Machine-learning estimates, not calculations

Task: estimate the ML-r2SCAN+rVV10 result for the PdGe (011) (Pnma)/NiB (010) (Cmcm) interface.
Answer: W_sep 2.01 J m⁻²

Task: estimate the ML-r2SCAN+rVV10 result for the Nb (111) (Im-3m)/PtSi (101) (Pnma) interface.
Answer: W_sep 3.87 J m⁻²

Task: estimate the ML-r2SCAN+rVV10 result for the Tc (0001) (P63/mmc)/Zr2Se (010) (Pnnm) interface.
Answer: W_sep 3.61 J m⁻²

Q: What does ML-r2SCAN+rVV10 give for Mo(110) on ZnF2(100) (rutile structure) (remark: this method has passed no lab check, and failed one on pairs that react)?
A: The W_sep is 1.66 J m⁻².